Surrogate-model predictions

Formula  Symmetry  System  Functional  Remark  Thermodynamic 0/-1 level above the valence band [eV]
tetragonal SrTiO3  I4/mcm  Ba occupying one Ti site directly beside N substituting for O  surrogate HSE06  shallow levels aren't counted  1.89